Machine-learning estimates, not calculations

{"compound": "P6/mmm YbSi2(10-11) on I4/m Hf5Te4(110)", "method": "surrogate r2SCAN+rVV10", "interface separation energy [J/m²]": 1.1}
{"compound": "D03 Fe3Si (111) on hexagonal MnSb (10-11)", "method": "surrogate r2SCAN+rVV10", "interface separation energy [J/m²]": 3.1}
{"compound": "hexagonal Dy (10-10) on tetragonal NbP (101)", "method": "surrogate r2SCAN+rVV10", "interface separation energy [J/m²]": 3.8}
{"compound": "cubic BaNbO3 (110) on tetragonal PbTiO3 (100)", "method": "surrogate r2SCAN+rVV10", "remark": "this method failed a lab check: work of separation", "interface separation energy [J/m²]": 2.1}
{"compound": "hexagonal CdSe (10-10) on orthorhombic Ba2ZnSb2 (010)", "method": "surrogate r2SCAN+rVV10", "interface separation energy [J/m²]": 0.6}
{"compound": "orthorhombic W2C (111) on orthorhombic Ag3AsS4 (010)", "method": "surrogate r2SCAN+rVV10", "remark": "this method failed a lab check: work of separation", "interface separation energy [J/m²]": 2.6}
{"compound": "Fd-3m C(100) on I-4 Cu2ZnSnSe4(100)", "method": "surrogate r2SCAN+rVV10", "interface separation energy [J/m²]": 2.2}
{"compound": "P63/mmc Mg(0001) on P42/nmc Nb4O5(100)", "method": "surrogate r2SCAN+rVV10", "interface separation energy [J/m²]": 2.1}
{"compound": "tetragonal YSi2 (103) on hexagonal Zr (10-10)", "method": "surrogate r2SCAN+rVV10", "interface separation energy [J/m²]": 3}
{"compound": "fcc Ni (100) on cubic NiMnSb (110)", "method": "surrogate r2SCAN+rVV10", "interface separation energy [J/m²]": 3.5}
{"compound": "orthorhombic PtGe (001) on cubic YPt3 (100)", "method": "surrogate r2SCAN+rVV10", "interface separation energy [J/m²]": 3.5}
{"compound": "P63/m Nb3S4(10-10) on I4/mmm In(110)", "method": "surrogate r2SCAN+rVV10", "interface separation energy [J/m²]": 1.5}
{"compound": "Be (0001)/monoclinic tungsten trioxide-type WO3 (−101) interface", "method": "surrogate r2SCAN+rVV10", "remark": "this method failed a lab check: a work of adhesion's change between two substrates", "work of interfacial separation per unit area [J/m²]": 1.2}
{"compound": "P4/nmm LaOCl(001) on P-4m2 InGaP2(001) [zincblende (100)]", "method": "surrogate r2SCAN+rVV10", "interface separation energy [J/m²]": 0.5}
{"compound": "hexagonal LaGa2 (0001) on hexagonal SrAgP (0001)", "method": "surrogate r2SCAN+rVV10", "remark": "this method failed a lab check: work of separation", "interface separation energy [J/m²]": 2}
{"compound": "Fm-3m Co2FeAl(100) on Fd-3m LaPt2(111)", "method": "surrogate r2SCAN+rVV10", "interface separation energy [J/m²]": 3.4}